Approximate values from a learned model for known or invented materials (not first-principles results)

Within ML-r2SCAN+U shifted to the HSE06 gap, Ca$_{3}$BaAl$_{4}$O$_{10}$ (space group No. 29) is found to have a 589 nm absorption coefficient due to k-conserving transitions of 0.0 per μm. Ba$_{2}$SrPdN (space group No. 123) was studied in ML-r2SCAN, where its total magnetic moment per atom equals 0.006 μB per atom. Within ML-r2SCAN, Ce$_{2}$TmZnSi$_{3}$Ni$_{4}$ (space group No. 156) (remark: 4f moments left out) is found to have a max. atomic moment of 0.65 Bohr magnetons. K$_{2}$ReBr$_{5}$F (space group No. 107) was studied in ML-r2SCAN+rVV10 shifted to the HSE06 gap, where its Abbe number equals 13.6.